{"formula": "trigonal MgBe2N2(0001)/tetragonal PbClF(001) stack", "xc": "ML-r²SCAN+rVV10", "remark": "this method failed a lab check", "work of separation [J/m²]": 0.30}
{"formula": "Fm-3m CaTe(100) on Cmc21 K2S3(110)", "xc": "ML-r²SCAN+rVV10", "remark": "this method failed a lab check", "work of separation [J/m²]": 0.31}
{"formula": "hexagonal Sc5Si3(0001)/cubic ZrO2(111) stack, lattice match 2", "xc": "ML-r²SCAN+rVV10", "remark": "this method failed a lab check", "work of separation [J/m²]": 1.52}
{"formula": "Cmcm NbB(010) on Fdd2 Au2O3(010), fit 2", "xc": "ML-r²SCAN+rVV10", "remark": "this method failed a lab check", "work of separation [J/m²]": 6.33}